Machine-learning estimates, not calculations

CaAg(001)/NdPt₂(110) | estimated r2SCAN+rVV10 | work of separation (WoS) 2.38 J/m2
B₆As(101̄1)/CuInTe₂(110) | estimated r2SCAN+rVV10 | work of separation (WoS) 1.46 J/m2
Sc₃InN(110)/GdGaO₃(100) | estimated r2SCAN+rVV10 (remark: this method failed a lab check: work of separation) | work of separation (WoS) 2.01 J/m2
Ge₂Sb₂Te₅(0001)/Li₂Se(111) | estimated r2SCAN+rVV10 | work of separation (WoS) 0.3 J/m2
Zr₃Al₃C₅(0001)/Nb₂₁S₈(100) | estimated r2SCAN+rVV10 | work of separation (WoS) 2.72 J/m2
AcH₂(111)/V₃B₄(001) | estimated r2SCAN+rVV10 | work of separation (WoS) 1.99 J/m2
Fm-3m Ir(100) on P-31m Ta2N(0001) | estimated r2SCAN+rVV10 | work of separation (WoS) 7.57 J/m2
YAg(110)/ZnO(112̄0) | estimated r2SCAN+rVV10 (remark: this method failed a lab check: work of separation) | work of separation (WoS) 2.4 J/m2
MgAu(110)/BiO₂(111) | estimated r2SCAN+rVV10 (remark: this method failed a lab check: work of separation) | work of separation (WoS) 3.94 J/m2
Pnma Pd3B(110) on Pnma TiSi(210) | estimated r2SCAN+rVV10 | work of separation (WoS) 3.42 J/m2
MgF₂(100)/Tm₂O₂S(011̄1) | estimated r2SCAN+rVV10 | work of separation (WoS) 0.77 J/m2
YRh₂(100)/Ba₂PbO₄(001) | estimated r2SCAN+rVV10 (remark: this method failed a lab check: work of separation) | work of separation (WoS) 1.73 J/m2
AgMg(110) coating on Ta-terminated Ta₂N(0001) | estimated r2SCAN+rVV10 (remark: this method has passed no lab check, and failed one on pairs that react) | interfacial cleavage energy 3.06 J/m2
NiTe₂(0001)/MoP(101̄1) | estimated r2SCAN+rVV10 | work of separation (WoS) 1.7 J/m2
PdCoO₂(011̄2)/ZnGeAs₂(101) | estimated r2SCAN+rVV10 (remark: this method failed a lab check: work of separation) | work of separation (WoS) 0.79 J/m2
Na(111)/InGaAs₂(100) [zincblende (110)] | estimated r2SCAN+rVV10 (remark: this method failed a lab check: work of separation) | work of separation (WoS) 1.03 J/m2
Al(111) coating on rutile-structured TiO₂(101) | estimated r2SCAN+rVV10 (remark: this method failed a lab check: a work of adhesion's change between two substrates) | interfacial cleavage energy 1.29 J/m2
Zr(0001) coating on SnO₂(100) | estimated r2SCAN+rVV10 (remark: this method failed a lab check: a work of adhesion's change between two substrates) | interfacial cleavage energy 5.53 J/m2
Cmcm VB(001) on P-3m1 TiTe2(0001) | estimated r2SCAN+rVV10 | work of separation (WoS) 1.26 J/m2
TiS₃(101̄)/PbTe(100) | estimated r2SCAN+rVV10 | work of separation (WoS) 0.37 J/m2
P21/m PbTi3O7(101) on Fm-3m CeO2(111) | estimated r2SCAN+rVV10 | work of separation (WoS) 1.16 J/m2
P63/mmc Ru(10-11) on Fm-3m Ni(111) | estimated r2SCAN+rVV10 | work of separation (WoS) 5.06 J/m2
Fm-3m TaC(100) on P21/c LaTaO4(100) | estimated r2SCAN+rVV10 (remark: this method failed a lab check: work of separation) | work of separation (WoS) 0.89 J/m2
Ta₂C(011̄1)/Pd₂Si(0001) | estimated r2SCAN+rVV10 | work of separation (WoS) 3.49 J/m2